Output of a DFT surrogate for materials that may not exist (not simulated directly):

Zn4Ca2Sr2Si2Ge5 (P-4m2) by ML-r2SCAN => electron-phonon resistivity at 300 K 26.6 μΩ-cm
Ga2In7Bi9 (P6/mmm) by ML-PBEsol => electron-phonon resistivity at 300 K 59 μΩ-cm